Task: estimate the ML-PBEsol result for intermetallic YZn11 (Pm-3m).
Answer: ΔEf -0.21 eV atom⁻¹